Neural-network predictions for real and hypothetical materials (not simulated directly):

Within ML-HSE06, XeF₂N₂O₄ in P1̄ is found to have a predicted band gap Eg of 3.93 eV. Within ML-HSE06, Na₄GePb₃Br₁₂ in C2/c is found to have a predicted band gap Eg of 3.52 eV. HfLi₂TeO₆ in Pnn2 was studied in ML-HSE06, where its predicted band gap Eg equals 5.02 eV. Within ML-HSE06, TiNi4BAu3O9 in R-3m is found to have a predicted band gap Eg of 1.29 eV. LiBiSe2 in P41212 was studied in ML-HSE06, where its predicted band gap Eg equals 1.25 eV. Within ML-HSE06, MgNa₂SiS₄ in C2/c is found to have a predicted band gap Eg of 4.10 eV. Np₄K₃O₁₂ in C2/c was studied in ML-HSE06, where its predicted band gap Eg equals 2.62 eV. Within ML-HSE06, TeH16C12O2F in P4 is found to have a predicted band gap Eg of 3.27 eV. Zn₂Ca₂As₂Se in R3̄m was studied in ML-HSE06+D3, where its predicted band gap Eg equals 1.63 eV. Within ML-HSE06, Rb2In2Bi2TeS10 in P-1 is found to have a predicted band gap Eg of 2.23 eV. Within ML-HSE06, VAlCa₂O₆ in P2₁/c is found to have a predicted band gap Eg of 3.12 eV. Within ML-HSE06, VRh₃C₃₂O₁₆F₄₈ in P1̄ is found to have a predicted band gap Eg of 2.55 eV. Li₉GeTe₂As₃ in Pca2₁ was studied in ML-HSE06, where its predicted band gap Eg equals 1.43 eV. Within ML-HSE06, In₃Sc₂LaO₉ in P6₃ is found to have a predicted band gap Eg of 4.07 eV. In6Al4Te25 in I-4 was studied in ML-HSE06, where its predicted band gap Eg equals 1.55 eV. C₁₂H₁₇ClN₃O₆ in Fdd2 was studied in ML-HSE06, where its predicted band gap Eg equals 3.20 eV. La₃SiSn₃Se₅ in C2/m was studied in ML-HSE06, where its predicted band gap Eg equals 0.00 eV. Within ML-HSE06, In₃Tl₃Al₂P₈ in I4̄2m is found to have a predicted band gap Eg of 1.14 eV. Within ML-HSE06, Co(AsF₆)₂ (cobalt hexafluoroarsenate) in P1̄ is found to have a predicted band gap Eg of 5.17 eV. Within ML-HSE06, CrAgBaSe₃ in P2₁/m is found to have a predicted band gap Eg of 1.06 eV. Pt3GeO8 in C222 was studied in an ML model of an optimally tuned hybrid with spin-orbit coupling, where its predicted band gap Eg equals 2.77 eV. Cs3GaH6 in Fm-3m was studied in ML-HSE06, where its predicted band gap Eg equals 3.10 eV. Within ML-HSE06, HfAlInO₅ in P1̄ is found to have a predicted band gap Eg of 4.70 eV. InHgCsCl₆ in C2 was studied in ML-HSE06, where its predicted band gap Eg equals 4.34 eV.